ML estimates for materials that may not exist (not simulated directly).

When InGaAs (In content 81.25%)/In0.25Al0.125Ga0.625As, pseudomorphic on InP(001) is calculated with ML-HSE06 + SOC (remark: this method failed a lab check), the conduction band offset Ec(second layer) − Ec(first layer) is 0.33 eV.

When amorphous Si55Al23B17P5 oxide is calculated with ML-r²SCAN (remark: a learned potential made the glass), the static relative permittivity εr is 4.27.

When CsCeSe2 (R-3m) is calculated with ML-r²SCAN+rVV10, the K0 is 35.3 GPa.

When amorphous Hf58B27Nb15 oxide is calculated with ML-r²SCAN with HSE06's shift (remark: a learned potential made the glass; this method failed a lab check), the estimated Eg (Tauc) is 4.46 eV.

When Sc/La site exchange in La3ScO6 (R-3) (charge: 0) is calculated with ML-r²SCAN, the swap energy ΔE_swap for two nearby atoms is 1.31 eV.

We ran an ML model of a learned potential on amorphous Sb9Ge23Te59S9 and found that its mass density ρm is 5.25 g/cm^3.

When K0.5Na0.5Ta0.5Nb0.5O3/SrZrO3, pseudomorphic on AgNbO3(001) is calculated with an ML model of a dielectric-dependent hybrid + SOC (remark: this method failed a lab check), the valence band offset Ev(first layer) − Ev(second layer) is 0.29 eV.

When amorphous SiO2/HfO2 with an oxide layer of 75% Ag and 25% C is calculated with ML-r²SCAN (remark: a learned potential made the glass; this method failed a lab check; the HfO2 is largely crystalline), the shift in threshold voltage is -0.923 V.

We ran ML-r²SCAN+rVV10 on a film of Sb (0001) on TaB (101) (remark: this method failed a lab check) and found that its work of separation is 1.53 J m-2.

We ran ML-r²SCAN on the In8Se9S2 (101) surface (Pm) and found that its E_vac − E_VBM is 5.83 eV.

We ran ML-PBEsol+U on CuUO3F2 (P21/m) and found that its ε(0) is 11.1.

When AcTiAg (P4/nmm) is calculated with ML-r²SCAN, the plasma frequency ωp is 2.92 eV.

When TmIrZn (Fm-3m) is calculated with ML-r²SCAN, the room-temperature resistivity is 20.6 uOhm cm.

When Fm-3m PaAs(100) on P63/m Si3N4(10-10) is calculated with ML-r²SCAN+rVV10 (remark: this method failed a lab check), the work of separation is 2.37 J m-2.

When BiInS2 (R-3m) is calculated with ML-r²SCAN+rVV10, the E_form is -0.44 eV per atom.

We ran ML-r²SCAN with HSE06 band edges on Th on Ti's site in ThTiO4 (I41/a) (remark: further charges may be stable) and found that its trap level Et − Ev (+1/0) is 0.96 eV.

When a Br atom occupying an O lattice site in In(SeO3)(OH) (P-1) is calculated with ML-r²SCAN with HSE06 band edges (remark: further charges may be stable), the trap level Et − Ev (+1/0) is 3.07 eV.

We ran ML-r²SCAN+rVV10 on tetragonal RuO2 (101) covered by trigonal Sb2Te (0001) (remark: this method failed a lab check) and found that its work of separation is 0.77 J m-2.

When NaMn3O6 (Cmcm) is calculated with ML-r²SCAN+U, the estimated Eg is 1.21 eV.

When NdSeF (001) (P4/nmm) covered by cubic YSe (100) is calculated with ML-r²SCAN+rVV10 (remark: this method failed a lab check), the work of separation is 0.95 J m-2.

We ran ML-r²SCAN+rVV10 on Cmc21 Ag2GeS3(010) on P3221 SiO2(10-10), fit 2 (remark: this method failed a lab check) and found that its work of separation is 1.63 J m-2.

When In0.125Ga0.875As0.875P0.125/In0.375Al0.625P on AlAs0.9375P0.0625(001) is calculated with ML-HSE06 + SOC (remark: this method failed a lab check), the valence band offset Ev(first layer) − Ev(second layer) is 0.78 eV.

When Mg14CoVO16 (Pmmm) is calculated with ML-HSE, the estimated Eg is 2.67 eV.

We ran ML-r²SCAN on Zn4TeS3 (I-42m) (temperature: 300) and found that its lattice contribution to the thermal conductivity at room temperature (directional average, single isotope per element, r2SCAN + BTE) is 16.1 W/(m K).